{"compound": "olivine LiInGeO4", "system": "calculated at 300 K", "method": "ML-r2SCAN", "isotopically pure lattice thermal conductivity [W/(m K)]": 3.3}
{"compound": "CoRh2IrAl4 intermetallic", "space_group": "R-3m, rhombohedral", "system": "(0001) slab", "method": "ML-r2SCAN", "work function [eV]": 4.58}
{"compound": "a-Si0.9Al0.1O1.19N0.51 on WS2 monolayer", "method": "ML-r2SCAN with hybrid band edges", "remark": "a learned potential made the glass; this method failed a lab check", "electron barrier [eV]": 2.29}
{"compound": "magnesium zinc manganese oxide Mg20Zn7Mn8O35", "space_group": "R-3, rhombohedral", "system": "Mn_Zn + Zn_Mn antisite pair, charge: 0", "method": "ML-r2SCAN", "energy to exchange two nearby atoms [eV]": 0.19}
{"compound": "Cs3Ga2(NH2)9", "space_group": "R-3c, rhombohedral", "method": "ML-r2SCAN", "electron effective mass [electron masses]": 0.41}
{"compound": "Y2ZrSc2B12Ir", "space_group": "Fmm2", "method": "ML-r2SCAN", "plasma frequency [eV]": 3.46}
{"compound": "VGa12", "space_group": "Im-3", "method": "ML-r2SCAN", "phonon-limited resistivity at 300 K [μΩ cm]": 33.4}
{"compound": "Pca21 ZrO2(100) on Pnnm OsAs2(010)", "method": "ML-r2SCAN+rVV10 with HSE06 band edges", "valence offset (film less substrate) [eV]": -2.94}
{"compound": "K3PO3Se", "space_group": "P21/m, monoclinic", "system": "point defect V_Se", "method": "ML-DD-RSH-CAM", "remark": "further charges may be stable", "transition level above valence band (+1/0) [eV]": 3.18}
{"compound": "Zr5Ge4", "space_group": "Pnma", "system": "(112) surface", "method": "ML-RPBE", "adsorption energy of CO by RPBE [eV]": -2.16}
{"compound": "In2AsP", "space_group": "R3m", "system": "Sn on In's site", "method": "ML-HSE06", "remark": "further charges may be stable", "transition level above valence band (+1/0) [eV]": 0.84}
{"compound": "tetragonal FePt(100) on orthorhombic Ca2Ge(011)", "method": "ML-r2SCAN+rVV10 with HSE06 band edges", "remark": "this method failed a lab check", "electron barrier [eV]": 0.55}